Compound & Space group & Method & Shear modulus [GPa] \\
\hline
strontium aluminum molybdenum oxide (Sr$_{4}$Al$_{6}$MoO$_{16}$) & #15 & ML-DFT-r2SCAN & 39.4 \\
zinc calcium beryllium nitride (ZnCaBe$_{4}$N$_{4}$) & #125 & ML-DFT-r2SCAN & 109 \\
P$_{2}$SY$_{3}$ & #164 & ML-r²SCAN+rVV10 & 65 \\
cadmium tin selenide (Cd$_{2}$Sn$_{3}$Se$_{8}$) & #12 & ML-r²SCAN+rVV10 & 16.8 \\
C$_{3}$GeV$_{6}$ & #1 & ML-DFT-PBEsol & 120 \\
Mg2InAsN4 & I-42m & ML-r²SCAN+rVV10 & 74 \\
rhombohedral Cu2MgSiTe4 & R-3m & ML-r²SCAN+rVV10 & 24.8 \\
Cl$_{4}$CuH$_{10}$N$_{2}$P$_{2}$ & #51 & ML-r²SCAN+rVV10 & 8.6 \\
SrAuZn intermetallic & #62 & ML-r²SCAN+rVV10 & 19.2 \\
Pd$_{2}$Pt$_{2}$Au intermetallic & #127 & ML-DFT-r2SCAN & 47.0 \\
Y$_{3}$Ir$_{2}$Pd$_{4}$ intermetallic & #42 & ML-DFT-r2SCAN & 41.7 \\
AsOsTe & #14 & ML-DFT-r2SCAN & 104 \\
CaZnGa$_{3}$ intermetallic & #107 & ML-DFT-r2SCAN & 38.9 \\
Ni7In3 & C2/m & ML-DFT-r2SCAN & 60 \\
Ba$_{5}$Nd$_{16}$Tm$_{24}$ intermetallic & #229 & ML-DFT-r2SCAN & 19.8 \\
yttrium erbium nitride (Y$_{3}$Er$_{2}$N$_{15}$) & #191 & ML-r²SCAN+rVV10 & 39.5 \\